Properties predicted by machine learning (not first-principles results).

Compound; Space group; Theory; Bulk modulus [GPa]
NaNd2OsO6 (sodium neodymium osmium oxide); P21/c; ML-r2SCAN meta-GGA; 125
Zr2ZnAs (zirconium zinc arsenide); P21/m; ML-r2SCAN meta-GGA; 130
intermetallic Y3RhPt2; Cmmm; ML-r2SCAN meta-GGA; 119
intermetallic Rh13Zn3; Amm2; ML-r2SCAN meta-GGA; 242
Sr2CaAs3Au4; P4/mmm; ML-r2SCAN meta-GGA; 67
intermetallic Sc2VOs; Fm-3m; ML-r2SCAN meta-GGA; 123
YGa2Ge4Bi3S2; P4/mmm; ML-r2SCAN meta-GGA; 55
Si8GaC6N; P21/m; ML-r2SCAN meta-GGA; 187